These calculated values have been blurred a little, so none is exact

approximate HSE predicts that Be on Ga's site next to Cd on Ga's site in wurtzite GaN in P63mc has a (1-/2-) level relative to the valence band maximum of 1.9 eV.